Machine-learning estimates, not calculations

Calculations on interstitial H and a single As atom replacing Al on neighbouring sites in θ-Al2O3 with ML-estimated HSE06 (remark: shallow levels aren't counted) yield a E(+1/-1) − E_VBM of 4.38 eV.